# Predictions of a model fitted to DFT

Calculations on CaAu8 [I4/mmm] with ML-DFT (r2SCAN) yield an interband ε2 (3 eV) of 7.5.